Machine-learning estimates, not calculations

With ML-predicted hybrid DFT (HSE06), we obtain for As on Hf's site next to interstitial F in monoclinic HfO2 [P21/c] a pair binding energy (positive = bound) for (As_Hf–F_i)⁻² formed from As_Hf⁻¹ + F_i⁻¹ of 0.17 eV.

With ML-estimated hybrid DFT (HSE06), we obtain for vacancy-mediated K diffusion on the C sublattice in 4H-SiC [P6_3mc] (q=-1) a migration barrier of 4.31 eV.

With surrogate hybrid DFT (HSE06), we obtain for the C_Ga–Si_N complex in GaN (remark: shallow levels aren't counted) a transition level ε(+4/+3) measured from the VBM of 0.53 eV.

With surrogate DFT (r2SCAN), we obtain for Ag interstitial migration in Si (q=0) a migration barrier of 0.4 eV.